Estimates, from a fitted model

Columns: ML-estimated fundamental gap [eV]; ML-estimated bulk modulus K [GPa]; ML-estimated modulus of rigidity [GPa]; ML-estimated static dielectric constant
Ag1 Bi1 Rh4 S7 Te1: 0.44 98 34.0 21.6
Y4C3S6O6 (R-3): 3.9 48.8 21.6 8.9
Ag$_{2.05}$Mn$_{0.98}$Sn$_{0.99}$Se$_{3.84}$Te$_{0.16}$: 1.2 44.4 13.2 11.2
Ba2 Fe1 O6 P1: 2.4 107 51 15.1
Ba$_{2}$YInTe$_{4.5}$Se$_{0.5}$ (No. 36): 1.4 33.1 17.5 15.1
rubidium terbium titanium oxide (RbTbTiO$_{4}$) (No. 129): 3.9 94 49.2 21.9
Sn$_{0.92}$Ge$_{0.08}$PbS$_{3}$: 1.3 34.4 20.8 29.3
sodium cadmium tin selenide (Na$_{2}$CdSn$_{2}$Se$_{6}$) (No. 43): 2.2 21.1 9.3 10.0